Calculated results with some random noise added

bixbyite In2O3, +3 state of Au atom at an interstitial site by approximate r2SCAN → rate-limiting migration barrier (in all three dimensions) 2.07 eV
α-quartz SiO2, N on O's site next to a vacancy of O by approximate HSE06 (remark: N_O–v_O(0) has rearranged away from the named sites) → binding energy with pair and constituents neutral 1.72 eV
theta-Al2O3 in C2/m, N at an O site paired with a vacant Al site by approximate HSE06 (remark: N_O–v_Al can rearrange into a lower defect) → binding energy of the pair in charge state +1 3.9 eV
HfO2 in Pca21, Ta_Hf-H_i complex by approximate HSE06 → -2/-3 thermodynamic level below the CBM 1.11 eV
β-Ga2O3 in C2/m, extra O atom between lattice sites next to Ge on the Ga sublattice by approximate HSE06 → +1/-1 thermodynamic level (from VBM) 2.51 eV
anatase TiO2 in I41/amd, Y on Ti's site next to interstitial H by approximate HSE06 → neutral complex dissociation energy 3.57 eV
rock-salt MgO, Sc on Mg's site next to Sc on Mg's site by approximate HSE06 → binding energy of the pair in charge state +1 0.31 eV
B4 ZnO, nearest-neighbor pair of a Na atom occupying a Zn site and Li substituting for Zn by approximate HSE06 (remark: a level of Li_Zn(0) may be missing; Li_Zn probably holds its hole too weakly here; a level of Na_Zn may be missing) → complex binding energy, Li_Zn(0) + Na_Zn(-1) → Li_Zn–Na_Zn(-1) 0.76 eV
bixbyite Y2O3, Ge on Y's site next to interstitial O by approximate HSE06 → stabilization energy of the pair in Ge_Y(+1) + O_i(0) → Ge_Y–O_i(+1) 0.52 eV
GeO2 in P3121, N interstitial in the +3 charge state, α-quartz by approximate HSE06 → migration enthalpy (along [0 0 1]) 0.98 eV
wurtzite AlN, single Zn atom replacing Al with Ga on the Al sublattice as its nearest neighbour by approximate HSE06 → pair binding energy for a Fermi level at mid-gap -0.02 eV
sinoite (Si2N2O), N on O's site next to interstitial H by approximate HSE06 → equilibrium binding energy at the valence band's top 0.75 eV
CoSi2 in Fm-3m, Pt hopping via vacancies, fluorite-type, on Co's site, paired with a vacancy of Co by approximate r2SCAN → activation energy for migration (in all three dimensions) 2.98 eV
2H-MoS2 in P63/mmc, complex of W in place of one Mo atom and a vacant Mo site by approximate HSE06 → binding energy (positive if they attract) (between neutral defects) 0.26 eV
HfZrO4 in Pc, single Y atom replacing Zr directly beside F on the O sublattice, an ordered alloy by approximate HSE06 → binding energy in the neutral charge state 5 eV
HfSiO4 in I41/amd, F_O-P_Si pair by approximate HSE06 → binding energy with the Fermi level at mid-gap -1.26 eV
hexagonal La2O3, vacant La site as a nearest neighbour of Zr substituting for La by approximate HSE06 → association energy for Zr_La(+1) + v_La(-3) → Zr_La–v_La(-2) 0.77 eV
crystalline InGaZnO4, with Ga and Zn ordered in rows, interstitial O beside Hf at an In site by approximate HSE06 → binding energy for Hf_In(+1) + O_i(+1) → Hf_In–O_i(+2) -0.16 eV
monoclinic ZrO2 in P21/c, Hf on Zr's site next to La on Zr's site by approximate HSE06 → energy lowering upon pairing, Hf_Zr(0) + La_Zr(-1) → Hf_Zr–La_Zr(-1) -0.16 eV
CdTe in F-43m, B on interstitial sites in the +3 charge state, zinc-blende by approximate HSE06 → diffusion barrier (in all three dimensions) 1.38 eV
hexagonal GaN, nearest-neighbour configuration of one O atom in place of a host N atom and the Ga monovacancy by approximate HSE06 → binding energy at E_F = mid-gap 1.84 eV
GaSb, Al_Ga–V_Ga pair with charge -3, zinc-blende by approximate r2SCAN → diffusion barrier (in all three dimensions) 1.8 eV
Si-I, Bi on the Si site next to an O interstitial by approximate HSE06 → binding energy (positive if they attract) (between neutral defects) 0.09 eV
WSe2 in P63/mmc, interstitial iron diffusion, bulk 2H, charge +1, unpaired electrons: 3 by approximate HSE06 → migration energy (within the (0 0 1) plane) 0.2 eV